Predictions of a model fitted to DFT for known or invented materials (not simulated directly).

We ran ML-r²SCAN with HSE06 band edges on an YPb3/Ga2AsSb(110) stack (remark: this method failed a lab check) and found that its Schottky barrier height for electrons is 0.09 eV.

We ran ML-r2SCAN on melt-quenched amorphous Zr-Hf (40 at.% Hf, balance Zr) (remark: a learned potential made the glass) and found that its density (d) is 9.40 g/cm³.

We ran ML-HSE06+SOC on Cd0.3125Hg0.6875S/MgS (substrate: Zn0.5625Cd0.4375Se(110)) (remark: this method failed a lab check) and found that its CBO (second layer − the first layer) is 1.72 eV.

When tetragonal NbGdO4 (space group P42/nmc, tetragonal) is calculated with ML-r2SCAN (remark: without LO-TO splitting), the highest phonon wavenumber at q = 0 (without LO–TO splitting) is 834 cm-1.

We ran ML-r2SCAN on orthorhombic Ir2WTa (space group Pmma, orthorhombic) and found that its plasma energy ħω_p is 6.50 eV.

When hexagonal Zn2CuCa2AsP2 (space group P63mc, hexagonal) is calculated with ML-r2SCAN, the average lattice thermal conductivity κL at 300 K without isotope scattering (Boltzmann transport equation, r2SCAN) is 4.3 W/m-K.

We ran ML-r²SCAN on a learned potential's paths on Mg hopping between interstitial positions in cubic Mg2NdHO3 (space group P-43m, cubic) (ion charge: 2, path: the easiest) and found that its migration barrier is 1.07 eV.

We ran ML-HSE06+SOC on GaSb/In0.1875Al0.8125As0.25Sb0.75 on AlSb(001) (remark: this method failed a lab check) and found that its VBO (first layer − the second layer) is 0.48 eV.

We ran ML-r²SCAN+rVV10 on amorphous Hf61In21Si18 oxide (remark: a learned potential made the glass) and found that its E is 122 GPa.

We ran ML-r2SCAN on Ba4CoP13Rh24 (space group I4/m) and found that its modulus of rigidity (G) is 65 GPa.

When glassy silicon aluminum hafnium zirconium oxynitride (Al/(Si+Al+Hf+Zr) = 0.15, Hf/(Si+Al+Hf+Zr) = 0.15, Zr/(Si+Al+Hf+Zr) = 0.15, N/(N+O) = 0.46) is calculated with ML-r²SCAN with HSE06's shift (remark: a learned potential made the glass; this method failed a lab check), the estimated Tauc gap is 3.80 eV.

We ran ML-r2SCAN on tetragonal Dy2Ti2Nb3Sn6Sb8Pb3 (space group P4mm, tetragonal) and found that its formation energy is -0.38 eV atom⁻¹.

We ran ML-r2SCAN on CaMg3Sc2Co4 (space group Amm2) and found that its estimated bandgap energy is 0.00 eV.

When a NiB/SiGe(001) stack is calculated with ML-r²SCAN with HSE06 band edges (remark: this method failed a lab check), the Schottky barrier height for electrons is 0.70 eV.

When orthorhombic InScMgS4 (space group Imma, orthorhombic) is calculated with ML-r²SCAN+rVV10, the hole effective mass mp* is 1.03 m₀.

We ran ML-r²SCAN with HSE06 band edges on HfNi2Ga on BeTe(110) (remark: this method failed a lab check) and found that its Schottky barrier height for electrons is 1.71 eV.

When Al0.375In0.625P/In0.1875Al0.375Ga0.4375P (substrate: GaAs(110)) is calculated with ML-HSE06+SOC (remark: this method failed a lab check), the VBO (first layer − the second layer) is 0.02 eV.

When monoclinic InMgHfSb2 (space group P21/c, monoclinic) is calculated with ML-HSE06, the estimated bandgap energy is 0.00 eV.

We ran ML-r2SCAN on the (10-12) surface of TlCoS2 (space group P-3m1) and found that its work function is 4.54 eV.

We ran ML-r²SCAN+rVV10 on monoclinic PuSc2K2S6 (space group C2/m, monoclinic) and found that its B0 is 39.2 GPa.

When tetragonal Zn2YSi2 (space group I4/mmm, tetragonal) is calculated with ML-r2SCAN, the ρ(300 K) is 19.3 μΩ cm.

When Zn replacing Cd (Zn_Cd) in monoclinic SnCdAg2Se2S2 (space group C2, monoclinic) is calculated with ML-HSE06 (remark: further charges may be stable), the ε(+1/0) − Ev is 0.01 eV.

When CaSi on Ge(111) is calculated with ML-r²SCAN with HSE06 band edges (remark: this method failed a lab check), the Schottky barrier height for electrons is 0.57 eV.

When RbLaS2(10-14) on a 4H SiC(11-20) substrate is calculated with ML-r²SCAN+rVV10 with HSE06 band edges, the VBO (film − the substrate) is -0.95 eV.